{"formula": "Y6ReIr9Pt3W4", "sg": "R-3m, No. 166", "xc": "ML-DFT-r2SCAN", "remark": "probably metallic, and in good metals electrons carry most of the heat", "minimum phonon thermal conductivity [W/m·K]": 0.765}